Neural-network predictions for materials that may not exist (not calculations).

Mg7Zr [#139], (001) slab
functional: ML-r²SCAN
tensile surface stress averaged over directions: 0.84 N/m

ZrRu9Ga2 [#123]
functional: ML-r²SCAN
lowest plasma frequency: 3.30 eV

LaNi [R-3m]
functional: ML-r²SCAN+rVV10
lowest plasma frequency: 3.08 eV

gallium(III) phosphide [#216], Cr_Ga defect
functional: ML-r²SCAN with HSE06 band edges
remark: further charges may be stable
transition level below conduction band (0/-1): 1.12 eV

CuInGeSe4 [#82], Mg_In defect
functional: ML-r²SCAN+rVV10 with HSE06 band edges
remark: further charges may be stable
transition level below conduction band (0/-1): 1.64 eV

Rb2Ni3Te4 [#69]
functional: ML-HSE
birefringence: 0.544

Bi2SbTe3 [P-3m1]
functional: ML-r²SCAN
net magnetic moment: 0.000 μB per atom

Ni2PdSb [#63]
functional: ML-r²SCAN
interband ε2 (1.5 eV): 20.0

ScTa4MnIn4Fe3 [#216]
functional: ML-r²SCAN
largest atomic moment: 2.93 μB

Sr2NbWN5 [#36]
functional: ML-r²SCAN
hydrostatic bulk modulus: 84 GPa

Pm-3m SrTl(110) on Pm-3m VTc(100), fit 2
functional: ML-r²SCAN+rVV10
contact potential: -0.86 eV

Cu3Ag2 [P42/mnm]
functional: ML-r²SCAN
Young's modulus: 95 GPa

SrAuTl11 [#12]
functional: ML-r²SCAN
reflectance (550 nm): 76.2 %

Hg2BeTe2Se [Cmc21]
functional: ML-r²SCAN+rVV10
electron mass (along c): 0.099 m_e

La3PdGa2 [#123]
functional: ML-r²SCAN
cohesive energy: 4.26 eV/atom

VGe2 on SiGe(110)
functional: ML-r²SCAN with HSE06 band edges
remark: this method failed a lab check
hole barrier: 0.32 eV